Learned estimates of DFT results for real and hypothetical materials:

MnH₃N₄NaO₂ (P2₁/c) by ML-r2SCAN+rVV10 => predicted band gap 2.39 eV
BaMnTaN3 (P21), (110) surface by ML-DFT (r2SCAN) => ionization energy 2.27 eV